{"formula": "glassy Y0.87Ti0.13O1.565", "xc": "ML-r2SCAN with HSE06's shift", "remark": "a learned potential made the glass; this method failed a lab check", "predicted optical gap E_opt from Tauc extrapolation [eV]": 4.61}
{"formula": "glassy YOxNy (O:N = 61:39)", "xc": "ML-r2SCAN with HSE06's shift", "remark": "a learned potential made the glass; this method failed a lab check", "predicted optical gap E_opt from Tauc extrapolation [eV]": 3.03}
{"formula": "glassy Mg0.48Hf0.27Al0.25O1.395", "xc": "ML-r2SCAN with HSE06's shift", "remark": "a learned potential made the glass; this method failed a lab check", "predicted optical gap E_opt from Tauc extrapolation [eV]": 5.51}
{"formula": "glassy Al0.49Hf0.35Ta0.16O1.835", "xc": "ML-r2SCAN with HSE06's shift", "remark": "a learned potential made the glass; this method failed a lab check", "predicted optical gap E_opt from Tauc extrapolation [eV]": 5.09}